NpS (space group I4/mcm) by ML-r²SCAN, quasi-harmonic to first order → mean linear thermal expansion at 300 K by r2SCAN 11.5 10⁻⁶/K
Bi2Al4O9 (space group #165), Bi and Al on each other's sites, charge: 0 by ML-r2SCAN → energy to exchange two nearby atoms 3.29 eV